compound  space group  functional  ν
CdRb3O3  P21/c  ML-r2SCAN+U  0.335
Be2V2O7  P-1  ML-r2SCAN+U  0.277
GaRhLa2  P21/m  ML-DFT-r2SCAN  0.396
In2Pt6P  P-62m  ML-DFT-r2SCAN  0.400
Hf2LaSr3O8  P1  ML-r2SCAN+U  0.281
Al3SbP2  P-4m2  ML-r2SCAN+rVV10  0.270
Cu3Pt5  Cmmm  ML-DFT-r2SCAN  0.356
Sn2PdNa6  R-3m  ML-DFT-r2SCAN  0.279